compound	space group	theory	refractive index at 589 nm
Ta2MoO7	Cm	ML-r²SCAN+U shifted to the HSE06 gap	2.49
Ga2BAsS2	P3m1	ML-r²SCAN+rVV10 shifted to the HSE06 gap	2.92
CuUBr6	C2	ML-r²SCAN+rVV10 shifted to the HSE06 gap	2.34
Al2GaF11	P422	ML-r²SCAN+rVV10 shifted to the HSE06 gap	1.41
Rb2Ca2HF5	P4/mmm	ML-r²SCAN shifted to the HSE06 gap	1.48
LiAgN4O11	R-3c	ML-r²SCAN shifted to the HSE06 gap	1.77
ScBr3	R-3	ML-r²SCAN shifted to the HSE06 gap with spin–orbit coupling	2.05
CrTaO4F3	Cc	ML-r²SCAN shifted to the HSE06 gap	1.99
BaGeB2P3	R-3	ML-r²SCAN+rVV10 shifted to the HSE06 gap	3.73
SrCuSb2O5	P1	ML-r²SCAN shifted to the HSE06 gap	2.20
Ca2CN3	P-1	ML-r²SCAN shifted to the HSE06 gap	2.23
La4CoSc3O12	P1	ML-r²SCAN+U shifted to the HSE06 gap	2.15
K2UTiO6	P42/m	ML-r²SCAN shifted to the HSE06 gap	1.97
Na3LiCrSbO6	C2	ML-r²SCAN+U shifted to the HSE06 gap	1.83
CaHfTi2O7	P-1	ML-r²SCAN shifted to the HSE06 gap	2.20
Pb2GdSbO6	Fm-3m	ML-r²SCAN shifted to the HSE06 gap	2.35
Li2AgAs	Pnma	ML-r²SCAN+rVV10 shifted to the HSE06 gap	4.09
CsGaP2S7	C2	ML-r²SCAN+rVV10 shifted to the HSE06 gap	2.29
Rb5LiI6	C2/m	ML-r²SCAN shifted to the HSE06 gap with spin–orbit coupling	1.76
Ba5Eu8Hg4O21	I4/m	ML-r²SCAN shifted to the HSE06 gap	2.15
Cr3B7O13F	F-43c	ML-r²SCAN+U shifted to the HSE06 gap	1.71
ordered Cd0.5Zn0.5Al2O4	F-43m	ML-r²SCAN shifted to the HSE06 gap	1.80
(C2H6)(HAsO3F)2	C2/c	ML-r²SCAN+rVV10 shifted to the HSE06 gap	1.61
Mn6Sr7F26	Immm	ML-r²SCAN+U shifted to the HSE06 gap	1.51